Machine-learning estimates, not calculations

{"compound": "InGaZnO4", "space_group": "P2/m", "system": "vacancy on the Ga sublattice paired with the Te-on-O substitution at nearest-neighbour distance, an ordered alloy", "method": "ML-predicted HSE06", "remark": "shallow levels aren't counted", "E_C − ε(+4/+3) [eV]": 2.67}
{"compound": "monoclinic Ga2O3", "system": "F_i-Fe_i pair", "method": "ML-HSE06", "remark": "shallow levels aren't counted", "+1/0 transition level relative to the CBM (downward) [eV]": 1.6}
{"compound": "monoclinic ZrO2", "space_group": "P21/c", "system": "interstitial Na next to substitutional C on the O site", "method": "estimated HSE06", "remark": "shallow levels aren't counted", "transition level below conduction band (+7/+5) [eV]": 2.92}
{"compound": "α-Al2O3", "system": "single Co interstitial immediately neighbouring one N atom in an interstitial position", "method": "ML-estimated HSE06", "remark": "shallow levels aren't counted", "ε(+1/0) measured down from the conduction band edge [eV]": 4.07}
{"compound": "rhombohedral LaAlO3", "system": "Ca on the La sublattice in the first coordination shell of Ba at a site normally held by La", "method": "ML-predicted HSE06", "remark": "shallow levels aren't counted", "E_C − ε(0/-2) [eV]": 4.71}
{"compound": "zinc-blende InP", "space_group": "F-43m", "system": "complex of substitutional B on the In sublattice and O on the P site", "method": "ML-HSE06", "remark": "shallow levels aren't counted", "distance of the 0/-1 level below the conduction band [eV]": 0.06}
{"compound": "tetragonal SrTiO3", "system": "Na on Ti's site next to Zn on Sr's site", "method": "surrogate HSE06", "remark": "shallow levels aren't counted", "ε(-1/-3) measured down from the conduction band edge [eV]": 2.18}
{"compound": "β-Si3N4", "space_group": "P63/m", "system": "complex of As occupying one N site and a single O interstitial at nearest-neighbour separation", "method": "surrogate HSE06", "remark": "shallow levels aren't counted", "distance of the 0/-2 level below the conduction band [eV]": 2.62}
{"compound": "C", "space_group": "Fd-3m", "system": "complex of substitutional silicon on the carbon sublattice and strontium on the carbon site", "method": "ML-estimated HSE06", "remark": "shallow levels aren't counted", "transition level below conduction band (-1/-2) [eV]": 0.69}
{"compound": "4H-SiC", "space_group": "P63mc", "system": "substitutional Nb on the C sublattice paired with Ti replacing a Si atom", "method": "ML-HSE06", "remark": "shallow levels aren't counted", "transition level below conduction band (+1/0) [eV]": 0.91}
{"compound": "bixbyite In2O3", "space_group": "Ia-3", "system": "substitutional S on the O site immediately neighbouring one Ge atom in place of a host In atom", "method": "estimated HSE06", "remark": "shallow levels aren't counted", "energy of the +5/+3 transition below the conduction band bottom [eV]": 2.03}
{"compound": "HfZrO4", "space_group": "Pc", "system": "Zn_Hf-V_Zr complex, an ordered alloy", "method": "surrogate HSE06", "remark": "shallow levels aren't counted", "charge transition level (-2/-3) below the conduction band minimum [eV]": 3.6}
{"compound": "anatase TiO2", "space_group": "I41/amd", "system": "1NN complex of Cl on the O sublattice with Si occupying one O site", "method": "estimated HSE06", "remark": "shallow levels aren't counted", "+3/+1 level below the conduction band minimum [eV]": 0.78}
{"compound": "hafnon (HfSiO4)", "system": "single Si atom replacing O paired with substitutional Ta on the Hf site at nearest-neighbour distance", "method": "estimated HSE06", "remark": "shallow levels aren't counted", "depth of the 0/-1 level below the CBM [eV]": 3.65}
{"compound": "cubic BAs", "space_group": "F-43m", "system": "nearest-neighbour pair of Li substituting for B and one Zr atom in place of a host B atom", "method": "surrogate HSE06", "remark": "shallow levels aren't counted", "+1/0 level below the conduction band minimum [eV]": 1.52}
{"compound": "wurtzite AlN", "system": "B substituting for Al next to an extra, interstitial C atom", "method": "ML-estimated HSE06", "remark": "shallow levels aren't counted", "transition level below conduction band (+1/0) [eV]": 2.93}
{"compound": "alpha-GaN", "system": "substitutional C on the Ga site immediately neighbouring one F atom in an interstitial position", "method": "ML-predicted HSE06", "remark": "shallow levels aren't counted", "+2/+1 level below the conduction band minimum [eV]": 2.74}
{"compound": "GaSb-I", "system": "substitutional Sb on the Ga site and the Zr_Ga substitutional defect side by side", "method": "ML-HSE06", "remark": "shallow levels aren't counted", "charge transition level (+2/+1) below the conduction band minimum [eV]": 0.47}
{"compound": "fluorite CaF2", "system": "nearest-neighbour configuration of Al at a site normally held by Ca and interstitial Cu", "method": "ML-estimated HSE06", "remark": "shallow levels aren't counted", "transition level below conduction band (0/-2) [eV]": 0.26}
{"compound": "2H-MoS2", "space_group": "P63/mmc", "system": "single Hf atom replacing Mo and one Fe atom in an interstitial position on neighbouring sites", "method": "estimated HSE06", "remark": "shallow levels aren't counted", "+1/0 thermodynamic level below the CBM [eV]": 1.36}
{"compound": "bixbyite Y2O3", "system": "single P atom replacing O immediately neighbouring a vacancy on the Y sublattice", "method": "ML-HSE06", "remark": "shallow levels aren't counted", "0/-1 level below the conduction band minimum [eV]": 2.19}
{"compound": "zinc-blende ZnTe", "system": "1NN complex of Cd at a site normally held by Zn with substitutional Nb on the Zn site", "method": "ML-HSE06", "remark": "shallow levels aren't counted", "charge transition level (0/-1) below the conduction band minimum [eV]": 0.4}
{"compound": "rutile GeO2", "system": "nearest-neighbour pair of a vacant Ge site and the In-on-Ge substitution", "method": "ML-predicted HSE06", "remark": "shallow levels aren't counted", "distance of the +1/0 level below the conduction band [eV]": 3.34}
{"compound": "cassiterite (SnO2)", "system": "one C atom in an interstitial position directly beside an extra Cl atom between lattice sites", "method": "surrogate HSE06", "remark": "shallow levels aren't counted", "charge transition level (+5/+3) below the conduction band minimum [eV]": 1.59}
{"compound": "h-BN", "space_group": "P63/mmc", "system": "sodium interstitial beside sulfur substituting for nitrogen", "method": "ML-HSE06", "remark": "shallow levels aren't counted", "+1/0 thermodynamic level below the CBM [eV]": 1.99}
{"compound": "orthorhombic Si2N2O", "system": "P on O's site next to interstitial Cu", "method": "ML-HSE06", "remark": "shallow levels aren't counted", "CBM-referenced depth of ε(+2/+1) [eV]": 6.18}
{"compound": "Si", "system": "interstitial Cl neighboring interstitial vanadium", "method": "ML-estimated HSE06", "remark": "shallow levels aren't counted", "trap depth Ec − Et (+/0) [eV]": 0.41}
{"compound": "cuprite Cu2O", "system": "complex of the Fe_Cu substitutional defect and a single Cd atom replacing Cu at nearest-neighbour separation", "method": "estimated HSE06", "remark": "shallow levels aren't counted", "charge transition level (+1/0) below the conduction band minimum [eV]": 0.68}
{"compound": "α-quartz SiO2", "system": "Re_Si-Na_i complex", "method": "ML-estimated HSE06", "remark": "shallow levels aren't counted", "charge transition level (+2/+1) below the conduction band minimum [eV]": 4.72}